Properties predicted by machine learning for real and hypothetical materials (not simulated directly)

Q: What does ML-HSE06+SOC give for GaAs0.0625Sb0.9375/In0.0625Al0.4375Ga0.5As on GaSb(001) (remark: this method failed a lab check)?
A: The barrier height for electrons going from GaAs0.0625Sb0.9375 to In0.0625Al0.4375Ga0.5As is -0.23 eV.

Task: estimate the ML-HSE06+SOC result for the Ga0.6875Al0.3125N–In0.25Al0.3125Ga0.4375N heterointerface grown on GaN(0001) (remark: this method failed a lab check).
Answer: barrier height for electrons going from Al0.3125Ga0.6875N to In0.25Al0.3125Ga0.4375N -0.67 eV

Task: estimate the ML-HSE06+SOC result for the InSb–Mg0.75Hg0.25Se heterointerface grown on GaSb(001) (remark: this method failed a lab check).
Answer: barrier height for electrons going from InSb to Hg0.25Mg0.75Se -0.06 eV

Q: What does ML-HSE06+SOC give for the Al0.3125Ga0.6875As0.5P0.5–GaAs heterointerface grown on InP(001) (remark: this method failed a lab check)?
A: The barrier height for electrons going from Al0.3125Ga0.6875As0.5P0.5 to GaAs is -0.32 eV.

Task: estimate the ML-HSE06+SOC result for the Ga0.6875In0.3125Sb–Ga0.125Al0.875Sb heterointerface grown on InP0.8125Sb0.1875(001) (remark: this method failed a lab check).
Answer: barrier height for electrons going from In0.3125Ga0.6875Sb to Al0.875Ga0.125Sb 0.35 eV

Task: estimate the ML-HSE06+SOC result for the Ge–In0.5625Al0.3125Ga0.125P heterointerface grown on In0.125Ga0.875As(001) (remark: this method failed a lab check).
Answer: barrier height for electrons going from Ge to In0.5625Al0.3125Ga0.125P 0.37 eV

Q: What does ML-HSE06+SOC give for the Al0.5625In0.4375As–Ga0.5625In0.4375P heterointerface grown on GaAs(110) (remark: this method failed a lab check)?
A: The barrier height for electrons going from In0.4375Al0.5625As to In0.4375Ga0.5625P is 0.13 eV.

Task: estimate the ML-HSE06+SOC result for the Zn0.1875Mg0.8125Se0.6875Te0.3125–MgTe0.0625Se0.9375 heterointerface grown on InP(001) (remark: this method failed a lab check).
Answer: barrier height for electrons going from Zn0.1875Mg0.8125Se0.6875Te0.3125 to MgSe0.9375Te0.0625 0.02 eV

Task: estimate the ML-HSE06+SOC result for the Al0.1875Ga0.8125As0.25Sb0.75–Al0.75Ga0.25As0.1875Sb0.8125 heterointerface grown on Zn0.6875Cd0.3125Se(001) (remark: this method failed a lab check).
Answer: barrier height for electrons going from Al0.1875Ga0.8125As0.25Sb0.75 to Al0.75Ga0.25As0.1875Sb0.8125 -0.10 eV

Task: estimate the ML-HSE06+SOC result for the Ga0.75In0.25As–Ga0.875Al0.125As heterointerface grown on Si(001) (remark: this method failed a lab check).
Answer: barrier height for electrons going from In0.25Ga0.75As to Al0.125Ga0.875As 0.27 eV

Task: estimate the ML-HSE06+SOC result for AlAs0.125P0.875/Si0.53125Ge0.46875 on GaAs(001) (remark: this method failed a lab check).
Answer: barrier height for electrons going from AlAs0.125P0.875 to Si0.53125Ge0.46875 0.13 eV

Q: What does ML-HSE06+SOC give for the GaN–In0.3125Al0.3125Ga0.375N heterointerface grown on Mg0.1875Zn0.8125O(10−10) (remark: this method failed a lab check)?
A: The barrier height for electrons going from GaN to In0.3125Al0.3125Ga0.375N is -0.39 eV.

Q: What does ML-HSE06+SOC give for the Ga0.875Al0.125Sb–Al0.125In0.875P heterointerface grown on GaSb(110) (remark: this method failed a lab check)?
A: The barrier height for electrons going from Al0.125Ga0.875Sb to In0.875Al0.125P is -0.65 eV.

Q: What does ML-HSE06+SOC give for the InP–AlSb0.5As0.5 heterointerface grown on Al0.875Ga0.125As0.4375Sb0.5625(001) (remark: this method failed a lab check)?
A: The barrier height for electrons going from InP to AlAs0.5Sb0.5 is 0.62 eV.

Task: estimate the ML-HSE06+SOC result for the In0.625Ga0.375As0.9375P0.0625–AlAs heterointerface grown on InP(001) (remark: this method failed a lab check).
Answer: barrier height for electrons going from In0.625Ga0.375As0.9375P0.0625 to AlAs 0.66 eV

Q: What does ML-HSE06+SOC give for the Al0.125In0.875As–Ga0.0625In0.9375P heterointerface grown on InP(001) (remark: this method failed a lab check)?
A: The barrier height for electrons going from In0.875Al0.125As to In0.9375Ga0.0625P is 0.29 eV.